ML estimates for possibly hypothetical materials

Task: estimate the ML-r2SCAN with HSE06 band edges result for Ti2N on GaSb(001) (remark: this method failed a lab check).
Answer: n-type SBH 0.42 eV

Task: estimate the ML model of the study of adsorption in HSE06+D4 (starting from r2SCAN's structures) result for the (010) surface of Ba2HfMgAg2Pd2 in Cmmm.
Answer: HSE06-D4 adsorption energy of OH -1.68 eV

Task: estimate the ML-DFT (r2SCAN) result for the O-terminated diamond(100)/VPd2 interface.
Answer: interfacial energy -2.84 J m-2

Task: estimate the ML-r2SCAN+rVV10 with HSE06 band edges result for Br incorporated on the O sublattice (Br_{O}) in C6H5K2NaO7 in P-1, triclinic (remark: further charges may be stable).
Answer: ε(0/+1) − Ev 3.12 eV

Task: estimate the ML-r2SCAN+rVV10 with HSE06 band edges result for Li incorporated on the Se sublattice (Li_{Se}) in MgIn10Se10S6 in Cm, monoclinic (at the defect's most favorable μ limit) (remark: further charges may be stable).
Answer: ΔHf (EF = E_VBM + Eg/2) 0.36 eV

Task: estimate the ML-DFT (r2SCAN) result for FeMg2Ga2 (001) in I4/mmm, tetragonal.
Answer: WF 3.39 eV

Q: What does ML-r2SCAN+rVV10 give for Si14H9IrNO5 in P21?
A: The average electron effective mass is 3.1 mₑ.

Q: What does ML-r2SCAN+rVV10 give for the bismuth(0001)/molybdenum monoboride (112) interface (remark: this method failed a lab check)?
A: The work of separation W_sep is 1.17 J m-2.